Estimates, from a fitted model

# ML-estimated elastic stiffness constant C12 [GPa]; ML-estimated volume per atom [Å^3]; ML-estimated total thermal conductivity [W/(m K)]; ML-estimated volume modulus [GPa]
Cs₂F₄I₂Ti: 12, 28, 0.80, 15
rhombohedral CaSeO₃ (calcium selenite) (R3̄c): 42, 14.3, 2.30, 59
NbC₂ (niobium dicarbide): 150, 9.7, 61, 290
Ag₄GaPr: 66, 19.4, 14.7, 80
Rb1.2Cs1.8TlF6: 19, 21, 0.91, 30
RhO₃ (rhodium trioxide): 68, 11.0, 9.9, 100
Mo3Sb3.99Te3.01: 61, 23, 3.28, 100
GeO₃: 20, 14.0, 7.1, 35